Estimates, from a fitted model

Each compound, then its ML-estimated volume per atom [Å³]
PdAg₂La₅, 30
Ti₂SiO₆, 11.3
Cd₆Yb₂Br₂Cl₂O₇, 17.4
FeNaBO₃, 10.8
Tl₆Rb₁₁I₂₉, 45
Mn2B4SN2, 10.2
EuNaCl₄ (#225), 26
Ga₂PClO₄, 15.6
SbH₉C₃SeCl₄, 15.1
KSrSF, 23
RbCu₀.₉₅Ag₀.₀₅Cl₃, 25
Cu2ScGaSe4, 22
SnCo₂CaO₆ (#148), 11.0
RePH₄O₄, 10.6
Ga₂V₃H₆Se₃O₉, 12.9
Si4BiH10SBr4O, 18.9
ScCe₃O, 25
Cs₃Bi₀.₉₆Sb₁.₀₄Cl₉, 34
TiNa₃HO₄, 12.8
Pd₂Fe₃SmO₈, 11.2
Zr6Pt9N7, 13.5
CsTiSbO5, 15.5
YK₃P₂S₈ (#14), 26
DySb₂Ru, 22